Estimates, from a fitted model

At 300 K, TbV₃SiP₄ has an ML-estimated resistivity of 67 μΩ cm.

Does anyone have the ML-estimated room-temperature resistivity of TiNGe handy?
It's 15.5 μΩ cm.